Machine-learning estimates for known or invented materials (not simulated directly).

Q: What does ML-r2SCAN+rVV10 with HSE06 band edges give for monolayer InSe on ZrN(100) (remark: this method failed a lab check)?
A: The electron injection barrier is 0.3 eV.